Estimates, from a fitted model

For each compound: ML-estimated atomic volume [Å³ per atom]; ML-estimated elastic modulus [GPa]; ML-estimated θ_D [K]; ML-estimated enthalpy of formation [eV/atom]
RbY₂Ag₃Te₅ is 30.4 45 170 -1.00
PbS₆C₆N₄ is 19.54 18 180 0.29
NaNi₂As₃O₁₀ is 12.18 110 450 -1.53
Ru₈O₂₃ is 11.25 180 480 -0.84
KNa₂EuCr₈O₂₄ is 14.79 53 330 -2.04
Er₀.₉₇K₃Dy₀.₀₃S₃O₁₂ is 14.92 44 320 -2.25
CsAlH₃P₂CO₁₀ is 12.19 59 400 -2.19
CsBa2Ta3O10 is 15.37 150 340 -3.16
PdAu₅ is 16.51 100 190 -0.06
Ca₃Ga₂H₁₂O₁₂ is 9.05 69 460 -1.77
Cs3KBe2F8 is 18.55 28 210 -3.34
As2RuH10O10 is 9.68 38 340 -1.08
Na₃MgVCO₇ is 12.23 78 460 -2.29
Rb13P4N10Cl3 is 23.7 29 200 -0.94
Tm₃Sn₄Rh₄ is 19.69 140 270 -0.87
SrHfSe₃ is 25.8 75 230 -1.83